Provenance: each value below was estimated by a machine-learned model emulating the named method, and none was calculated or measured. Some random noise has been added.

Note that the surrogate r2SCAN dopant segregation energy (best interface site relative to the semiconductor interior, negative if the interface is preferred) for the amorphous Si0.7Ge0.3O2/Si(001) interface with a single Pd interstitial (remark: an idealized interface; a learned potential made the glass) is about -1.99 eV.
The short answer is that the surrogate r2SCAN best-site segregation energy for a single Zn atom replacing Si in the interfacial region of amorphous La0.6Sc0.4O1.5/SiGe(001) (remark: an idealized interface; a learned potential made the glass) is -0.69 eV.
When an interface between PdGe and Si(111) containing one Bi atom in place of a host Si atom (remark: an idealized interface) is treated with surrogate r2SCAN, the dopant segregation energy (positive if the dopant prefers the semiconductor interior to every interface site) is -0.88 eV.
Applied to a single Sb atom replacing Si at the boundary between SiGe(110) and a film of TiAl (L10) (remark: an idealized interface), surrogate r2SCAN gives the solute segregation energy (energy with the dopant at its preferred interface site less that with it in the semiconductor) as -0.9 eV.
